ML estimates for known or invented materials

ML-r2SCAN meta-GGA predicts that Sc₂Pd₅Si [Pbam] has an imaginary part of the dielectric constant due to interband transitions at 0.75 eV of 37.2.
ML-r2SCAN+rVV10 gives C₈H₁₀Cl₂ [C2/c] a ΔE to next CB of 0.04 eV.